Surrogate-model predictions

polar orthorhombic HfO2 [Pca21], Nb on Hf's site next to Sr on Hf's site
functional: surrogate HSE06
binding energy in the neutral charge state: 2.98 eV